Formula & Symmetry & Functional & Remark & Estimated band gap [eV] \\
\hline
Cs3KLa3HfF17 & P-1, #2 & ML-HSE06 & - & 8.68 \\
Al3B7As3N7 & P3, #143 & ML-HSE06 & - & 1.98 \\
Cd2FeV(P2O7)2 & P1, #1 & ML-HSE06 & - & 2.32 \\
Na9AcSi4S12 & C2, #5 & ML-HSE06 & - & 3.91 \\
Zn2Fe2Tc2O9 & P-3c1, #165 & ML-HSE06 & - & 2.59 \\
Y2Np2MnAgSe2 & C222 & ML-HSE06 & - & 0.00 \\
Ce3BiO4F4 & Pmm2, #25 & ML-HSE06 & - & 2.99 \\
Rb2MgGeTe4 & C2 & ML-HSE06 & - & 1.71 \\
NaHoS2 & R-3m, #166 & ML-HSE06 & 4f levels left out & 3.22 \\
EuTiMnClO5 & P-1, #2 & ML-HSE06 & - & 1.50 \\
K6CdF8 & Fm-3m & ML-HSE06 & - & 6.84 \\
CsLa2CuTeS3 & P21/c, #14 & ML-HSE06 & - & 1.81 \\
Rb2Ga2CuTe5Au & P1 & ML-HSE06 & - & 1.87 \\
Cs2RbFeO5 & Pmm2, #25 & ML-HSE06 & - & 2.61 \\
Rb8BaTi2O9 & P-1, #2 & ML-HSE06 & - & 3.76 \\
C9H13MgO2S & C2/c, #15 & ML-HSE06 & - & 4.33 \\
SrCa2AmBr8 & C2/m & ML-HSE06 & - & 2.60 \\
Li6ThTi2Al2Ga3N11 & P21/m, #11 & ML-HSE06 & - & 2.65 \\
ZnBAlAs2S & Imm2 & ML-HSE06 & - & 1.56 \\
Cd5TeS4 & I-4, #82 & ML-HSE06 & - & 1.81 \\
Sr2Zn2Sb2O & P63/mmc, #194 & ML-HSE06 & - & 1.21 \\
Hg2Al3BS8 & C2, #5 & ML-HSE06 & - & 2.93 \\
NaPtRuO6 & P-31c, #163 & ML-HSE06 & - & 0.49 \\
TiSn & Cmcm, #63 & ML-HSE06 & - & 0.00 \\
Eu2SiAs4 & Pnma, #62 & ML-HSE06 with spin-orbit coupling & - & 0.10 \\
BaSrLaNbO6 & P222, #16 & ML-HSE06 & - & 4.74 \\
Sn3O4 & Pbam, #55 & ML-DD-RSH-CAM with spin-orbit coupling & - & 2.63 \\
Rh8SnGe2 & Immm & ML-HSE06 & - & 0.00 \\
InGaY2N4 & I-4, #82 & ML-HSE06 & - & 2.62 \\
Li2ScGaSe4 & P2/m, #10 & ML-HSE06 & - & 0.80 \\
Rb2WO4 & C2/m, #12 & ML-DD-RSH-CAM with spin-orbit coupling & - & 8.73 \\
Na3Ca2SbS6 & C2/m & ML-HSE06 & - & 1.78 \\